Estimates, from a fitted model

# ML-estimated shear modulus [GPa]; ML-estimated Debye temperature Θ_D [kelvin]; ML-estimated thermal conductivity [W/m·K]
Gd0.95Tm0.05 intermetallic 22.5 177 6.6
Ta0.4Nb0.6C0.996 [Fm-3m] 210 686 50
LuSbO4 72 407 5.2
lithium cerium fluoride LiCeF4 33.7 382 2.7